# Approximate values from a learned model (not simulated directly)

| Crystal | Symmetry | Method | Remark | Estimated electronic band gap [eV] |
|---|---|---|---|---|
| Sr9Mn2Nb3Se6O31 | P21, monoclinic | ML-HSE06 | - | 3.36 |
| Ba2Tc2PoO11 | P-1, triclinic | ML-HSE06 | - | 3.28 |
| K2CuH3 | R3m, rhombohedral | ML-HSE06 | - | 3.24 |
| LiIn4As3TeS | P63mc, hexagonal | ML-HSE06 | - | 0.89 |
| GaTaSbO6 | P42nm | ML-HSE06 | - | 0.72 |
| double perovskite Ba2TmRuO6 | - | ML-HSE06 | 4f levels left out | 2.16 |
| YSmO3 | Pnma, orthorhombic | ML-GW (G0W0@r²SCAN) | 4f levels left out | 6.84 |
| TlTi4V2O4N4 | P21, monoclinic | ML-HSE06 | - | 0.14 |
| NpAc6O12 | R-3, rhombohedral | ML-HSE06 | - | 3.72 |
| BaAuF6 | C2/c, monoclinic | ML-HSE06 | - | 2.54 |
| Rb2NiF4 | I4/mmm, tetragonal | ML-HSE06 | - | 6.26 |
| HfMn2S4 | C2/m, monoclinic | ML-HSE06 | - | 1.50 |
| CoMnTeO6 | P42nm, tetragonal | ML-HSE06 | - | 1.47 |
| ordered Na2.625Li0.375TaO4 | C2221, orthorhombic | ML-evGW0 | - | 6.70 |
| Ag2Sn(SO4)2 | P-1, triclinic | ML-HSE06 | - | 4.28 |
| La2YGa3O9 | P3c1 | ML-HSE06 | - | 5.44 |
| Li3Mg2US6 | C2/m | ML-HSE06 | - | 2.83 |
| Rb4Bi4O11F | I4/mmm, tetragonal | ML-HSE06 | - | 0.00 |
| Ca6N2Te3 | I4/mmm, tetragonal | ML-HSE06 | - | 2.08 |
| C5H4N4S | Ibam, orthorhombic | ML-HSE06 | - | 3.19 |
| Ba4GeN4 | P21/m, monoclinic | ML-DD-RSH-CAM | - | 1.99 |
| Tm2Sc3S6 | C2/m | ML-HSE06 | 4f levels left out | 0.00 |
| NbAsO5 | P-1, triclinic | ML-HSE06 | - | 4.26 |
| Ca2GaTaO6 | P21/c, monoclinic | ML-HSE06 | - | 5.98 |